TbPdZn in Pnma
functional: ML-r2SCAN
root mean square (RMS) electron velocity on the Fermi surface: 4.86 ×10⁵ m/s

LaZn2Al5 in P4mm
functional: ML-r2SCAN
root mean square (RMS) electron velocity on the Fermi surface: 6.86 ×10⁵ m/s

DyPt2Nb4N in P-3m1, trigonal
functional: ML-r2SCAN
root mean square (RMS) electron velocity on the Fermi surface: 3.22 ×10⁵ m/s

Mg2Ga3Y3 in Cmcm, orthorhombic
functional: ML-r2SCAN
root mean square (RMS) electron velocity on the Fermi surface: 3.37 ×10⁵ m/s